amorphous Ta84Y16 oxide was studied in ML-r2SCAN+rVV10 (remark: a learned potential made the glass), where its formation energy equals -3.15 eV/atom.